Estimated by a model fitted to DFT

ML-r²SCAN+rVV10 gives Al(100) (Fm-3m) on top of Bi₄Se₃(0001) (R-3m) a work of separation of 0.62 J/m².
ML-r²SCAN+rVV10 predicts that I4/mmm WSi2(110) on F-43m ZnS(100) (remark: this method failed a lab check: work of separation) has a work of separation of 1.28 J/m².
ML-r²SCAN+rVV10 gives an Ag(111) coating on Re-terminated rhenium diboride-type ReB₂(0001) (remark: this method has passed no lab check, and failed one on pairs that react) a work of separation of 2.98 J/m².
ML-r²SCAN+rVV10 gives NbIr(110) (P4/mmm) on top of Co₂AlSi₂(0001) (P-3m1) a work of separation of 4.27 J/m².
ML-r²SCAN+rVV10 predicts that CoSi₂(111) (Fm-3m) on top of Ge₂Sb₂Te₅(0001) (P-3m1) (remark: this method failed a lab check: work of separation) has a work of separation of 0.54 J/m².
ML-r²SCAN+rVV10 predicts that Fe(111) (Im-3m) on top of BiF₃(101) (Pnma) (remark: this method failed a lab check: work of separation) has a work of separation of 1.46 J/m².
ML-r²SCAN+rVV10 predicts that TbAs(100) (Fm-3m) on top of NbAs(103) (I4₁md) has a work of separation of 1.08 J/m².
ML-r²SCAN+rVV10 gives W₂C(010) (Pbcn) on top of TiO₂(110) (P4₂/mnm) (remark: this method failed a lab check: work of separation) a work of separation of 2.23 J/m².
ML-r²SCAN+rVV10 predicts that Cu(110) (Fm-3m) on top of ScB₂(10-11) (P6/mmm) has a work of separation of 3.13 J/m².
ML-r²SCAN+rVV10 predicts that Mg(0001) (P6₃/mmc) on top of Hf₅Ge₃(0001) (P6₃/mcm) has a work of separation of 2.2 J/m².
ML-r²SCAN+rVV10 gives NaAlF₄(010) (Cmcm) on top of ZnGeN₂(100) (Pna2₁) a work of separation of 0.5 J/m².
ML-r²SCAN+rVV10 predicts that In(101) on CaSnO3(001) (orthorhombic perovskite structure) (remark: this method failed a lab check: a work of adhesion's change between two substrates) has a work of separation of 0.99 J/m².
ML-r²SCAN+rVV10 gives HfH₂(101) (I4/mmm) on top of CuI(10-10) (P6₃mc) (remark: this method failed a lab check: work of separation) a work of separation of 0.9 J/m².
ML-r²SCAN+rVV10 gives Ta₃B₂(100) (P4/mbm) on top of Ni₃Ge(110) (Pm-3m) a work of separation of 5.91 J/m².
ML-r²SCAN+rVV10 gives WTe₂(001) (Pmn2₁) on top of CaCrO₄(110) (I4₁/amd) (remark: this method failed a lab check: work of separation) a work of separation of 0.25 J/m².
ML-r²SCAN+rVV10 predicts that NbPd₃(001) (I4/mmm) on top of GaAs(100) (F-43m) (remark: this method failed a lab check: work of separation) has a work of separation of 2.96 J/m².